Neural-network predictions for known or invented materials.

ML-r2SCAN with HSE06 band edges predicts that the Lu self-interstitial (Lu(i)) in monoclinic lutetium orthotantalate (P2/c) (in the growth regime where the defect forms most readily) (remark: further charges may be stable) has a formation energy with Fermi level in mid gap of 2.4 eV.
ML-DFT-r2SCAN gives tetragonal mercury gallium telluride (I-4) a mean lattice thermal conductivity with one isotope of each element at 300 K by the Boltzmann equation in r2SCAN of 1.9 W/(m K).
ML-DFT-r2SCAN predicts that tetragonal MgRbHF2 (P4/mmm) has an electronic permittivity by r2SCAN of 2.4.
ML-HSE06 + SOC gives an Al0.5625Ga0.4375As/In0.375Al0.0625Ga0.5625P heterostructure, coherently strained to (001)-oriented GaAs (remark: this method failed a lab check) a hole barrier from the first layer into the second of 0.2 eV.
ML-HSE06 + SOC predicts that a Si0.34375Ge0.65625/Si0.3125Ge0.6875 heterostructure, coherently strained to (110)-oriented Si0.75Ge0.25 (remark: this method failed a lab check) has an electron barrier from the first layer into the second of 0.0 eV.
ML-DFT-r2SCAN predicts that a tetragonal La4B2P(101) slab (P4/mmm) has an adsorption energy of F by r2SCAN of -3.2 eV.
ML-DFT-r2SCAN gives Bi2W2O9 (Pbcn) a hole mass of 2.9 m_e.
ML-DFT-r2SCAN gives LiGd2CuSi4GePd4 (I4mm) an estimated band gap of 0.0 eV.
ML-r2SCAN+rVV10 predicts that Cs2TiTe2S (C2/m) (remark: without LO-TO splitting) has a top optical phonon of 434 cm-1.
ML-DFT-r2SCAN gives monoclinic ZrHfN2IBr (Pm) a bulk modulus of 31 GPa.
ML-DFT-HSE06 gives tetragonal LaSbSe4 (I4_1/acd) an estimated band gap of 1.6 eV.
ML-r2SCAN with HSE06's shift gives amorphous Lu62Si29Zr9 oxide (remark: a learned potential made the glass; this method failed a lab check) an estimated Tauc gap of 5.6 eV.
ML-DFT-r2SCAN gives hexagonal Pt4Ni3Al2Mg3Y3 (P-62m) a plasma frequency of 3.6 eV.
ML-r2SCAN+rVV10 with HSE06 band edges gives N substituting for Se (N(Se)) in monoclinic SnCdCu2TeSe3 (Cm) (remark: further charges may be stable) a transition level above valence band (0/-1) of 0.0 eV.
an ML model of a dielectric-dependent hybrid + SOC gives Ba0.5Sr0.5TiO3/BaHf0.25Ti0.75O3 on NdScO3(001) (remark: this method failed a lab check) an electron barrier from the first layer into the second of -0.1 eV.
ML-r2SCAN+U predicts that a monoclinic Ti3FeNaO8(11-1) slab (Cm) (from the bulk band edges) has an ionization energy of 6.7 eV.
ML-r2SCAN+U predicts that monoclinic VRhCa2O6 (P2_1/c) has a mean electron mass of 0.9 m_e.
ML-DFT-r2SCAN gives a monoclinic BeCu2SiO4(011) slab (P2_1/m) an ionization energy of 4.9 eV.
ML-r2SCAN with hybrid band edges predicts that the interface between a-Si0.6Ge0.4O1.22N0.52 and GaN (remark: a learned potential made the glass; this method failed a lab check) has an electron barrier of 2.1 eV.
ML-DFT-r2SCAN gives amorphous Al2O3-ZrO2-La2O3 (47.7 mol% Al2O3 and 3.8 mol% La2O3, balance ZrO2) (remark: a learned potential made the glass) a static dielectric constant of 14.
ML-DFT-r2SCAN gives a FeGe/ZnTe (001) Schottky contact an interface energy of 1.6 J/m².
ML-DFT-r2SCAN gives hexagonal Cr3Mn2Ge (P6_3/mmc) an estimated band gap of 0.0 eV.
ML-r2SCAN+rVV10 gives amorphous Si64Y22Zn14 oxynitride with 55% N (remark: a learned potential made the glass) a density of 3.7 g/cm³.
ML-HSE06 with spin-orbit coupling where it matters, over all directions gives monoclinic BiYS3 (C2/m) (carriers: electrons) a mean electron mass of 0.5 m_e.